ML-r2SCAN meta-GGA predicts that As8Pt3V [R-3, #148] has a figure of merit ρ_0λ of 69 ×10⁻¹⁶ Ω m².

ML-r2SCAN meta-GGA gives AuCuZnZr3 [Cmmm, #65] a figure of merit ρ_0λ of 17.0 ×10⁻¹⁶ Ω m².

ML-r2SCAN meta-GGA gives AcBa5In8Tb2 [P63/mmc, #194] a figure of merit ρ_0λ of 39.1 ×10⁻¹⁶ Ω m².

ML-r2SCAN meta-GGA gives Nb4VW5 [P4/mmm, #123] a figure of merit ρ_0λ of 6.9 ×10⁻¹⁶ Ω m².